# Neural-network predictions

crystal	space group	functional	plasma frequency [eV]
Ag8Ir8Au3I3	I4_1/amd	ML-r2SCAN	2.85
Mg2NiGa6	C2/m	ML-r2SCAN	5.99